Estimates from a network trained on simulations for materials that may not exist:

crystal & space group & theory & E [GPa] \\
\hline
LaAuSn$_2$ & Cmcm, no. 63 & ML-r2SCAN & 71 \\
Zr$_2$B & I4/mcm, no. 140 & ML-r2SCAN & 189 \\
Ba4Ag4Si2Te9 & Pbam & ML-r2SCAN+rVV10 & 50 \\
AgTaVS$_4$ & P3m1, no. 156 & ML-r2SCAN+rVV10 & 73 \\